The numbers that follow are not calculations or measurements: all are machine-learned estimates of what the specified method would give. Some random noise has been added.

The estimated HSE06 neutral-pair binding energy for the 1NN complex of one Nb atom in place of a host Si atom with the Au_Ge substitutional defect in SiGe is 1.5 eV.
Q: What is the estimated HSE06 defect-defect binding energy for Cl on a host lattice site and interstitial Fe side by side in silicon (remark: all defects neutral)? A: 1.7 eV.
We consider the dopant-decorated vacancy BeSn2V in silicon, for which the estimated HSE06 total neutral-cluster binding energy is 3.5 eV.
Estimated HSE06 predicts the interstitial detachment energy (cost of moving the added interstitial far from the cluster, all species neutral) for an extra vanadium atom between lattice sites added to a vacancy with three Se on neighbouring lattice sites in silicon to be about 1.26 eV.
The association energy (energy released on pairing, with all species neutral) obtained with estimated HSE06 for the nearest-neighbour pair of one Sr atom in place of a host Ge atom and F on the Si sublattice in SiGe (F-43m) is about 4.02 eV.
Estimated pair stabilization energy (energy saved by combining two neutral defects into a neutral complex) for a complex of the Ni_Si substitutional defect and F on the Si sublattice at nearest-neighbour separation in Si (Fd-3m) (estimated HSE06): 1.9 eV.
With exchange and correlation described by estimated HSE06, the pair binding strength (energy by which the neutral pair lies below its separate neutral constituents) for Ta at a site normally held by Ge paired with a single Co interstitial at nearest-neighbour distance in Ge is about 1.3 eV.
For a system consisting of the nearest-neighbour configuration of one Co atom in place of a host Ge atom and substitutional Y on the Si site in SiGe, ordered as zinc blende (the real alloy is random) (remark: all defects neutral), the estimated HSE06 pairwise binding energy is 1.9 eV.
For the defect binding energy (pair and separate parts all uncharged, positive means bound) of interstitial Zn and an extra Pd atom between lattice sites on neighbouring sites in Ge, estimated HSE06 yields 1.1 eV.
For reference, the estimated HSE06 defect binding energy (pair and separate parts all uncharged, positive means bound) for SiGe (F-43m) with substitutional Na on the Ge site sitting right next to an extra C atom between lattice sites is 3.4 eV.
For reference, the estimated HSE06 pairing energy (isolated neutral defects minus neutral pair, positive if bound) for Te at a site normally held by Ge immediately neighbouring one Pt atom in place of a host Ge atom in Ge (Fd-3m) is about 1.59 eV.
The estimated HSE06 number for the pair binding energy (energy of the isolated neutral defects minus that of the neutral pair) of N on the Si sublattice directly beside an extra Mn atom between lattice sites in SiGe is 2.2 eV.
